To the reader: each result here is what a machine-learned model estimates the named functional would give, not a calculation or measurement. Some random noise has been added.

With the estimated r2SCAN functional, the relaxed adhesion energy (work per area to split the interface, minimized over which surface keeps the impurity) for Ru(0001) on X1 oxyorthosilicate-type La2SiO5(-101) with an amount of C equivalent to 0.64 ML between them (remark: not checked against measurements) works out to 0.9 J/m².
The value we adopt for the estimated r2SCAN impurity-modified work of separation of Nb(110) on Zr-ended CaZrO3(010) (orthorhombic perovskite structure) with 1.2e15 atoms/cm² of C trapped beneath the film (remark: not checked against measurements) is about 1.1 J/m².
Turning to Pd(111) on Mo2C(111) (ζ-Fe2N structure) with an amount of F equivalent to 0.47 ML trapped beneath the film (remark: not checked against measurements), the estimated r2SCAN relaxed separation work amounts to about 0.73 J/m².
Entry for the Mo(110)/SrO-ended SrTiO3(001) (cubic perovskite structure) junction incorporating 8.2 atoms of H per square nanometre (remark: not checked against measurements): estimated r2SCAN work of separation after relaxation = 0.22 J/m².
The estimated r2SCAN+rVV10 relaxed interfacial work of separation for Sb(0001) in contact with B-ended ScB2(11-21) (aluminium diboride structure) across an interface containing 11.5 Mn atoms per square nanometre (remark: this method has passed no lab check, and failed one on pairs that react) is about 2.2 J/m2.
